Machine-learning estimates, not calculations

{"compound": "NbP(101) with a Ho(10-11) overlayer", "method": "surrogate r2SCAN+rVV10", "work of separation per unit area [J/m^2]": 3.99}
{"compound": "Hf-ended HfB2(0001)/Ni(111) interface", "method": "surrogate r2SCAN+rVV10", "remark": "this method has passed no lab check, and failed one on pairs that react", "interface separation energy [J/m^2]": 5.38}
{"compound": "Pnma TiB(210) on P-62m TaN(11-20)", "method": "surrogate r2SCAN+rVV10", "work of separation per unit area [J/m^2]": 3.43}
{"compound": "AuSn4(001) with a NiSb(10-11) overlayer", "method": "surrogate r2SCAN+rVV10", "work of separation per unit area [J/m^2]": 1.9}
{"compound": "Ca3BiN(110) with a CoGa(110) overlayer", "method": "surrogate r2SCAN+rVV10", "remark": "this method failed a lab check: work of separation", "work of separation per unit area [J/m^2]": 1.17}
{"compound": "Pt-ended PtCoO2(0001)/Sr(001) interface", "method": "surrogate r2SCAN+rVV10", "remark": "this method has passed no lab check, and failed one on pairs that react", "interface separation energy [J/m^2]": 3.33}
{"compound": "In4Sn3O12(001) with a Ru5Si3(100) overlayer", "method": "surrogate r2SCAN+rVV10", "remark": "this method failed a lab check: work of separation", "work of separation per unit area [J/m^2]": 2.62}
{"compound": "V(100) with a LuS(100) overlayer", "method": "surrogate r2SCAN+rVV10", "work of separation per unit area [J/m^2]": 2.13}
{"compound": "MgBe2N2(0001) with a CaNb2O4(010) overlayer", "method": "surrogate r2SCAN+rVV10", "work of separation per unit area [J/m^2]": 0.58}
{"compound": "ZnTe(111)B with a Sb(01-15) overlayer", "method": "surrogate r2SCAN+rVV10", "remark": "this method failed a lab check: work of separation", "work of separation per unit area [J/m^2]": 0.4}
{"compound": "TiRe(100) with a NiSi(011) overlayer", "method": "surrogate r2SCAN+rVV10", "work of separation per unit area [J/m^2]": 5.13}
{"compound": "HfTe2(0001) with a Ti2Se(010) overlayer", "method": "surrogate r2SCAN+rVV10", "work of separation per unit area [J/m^2]": 1.08}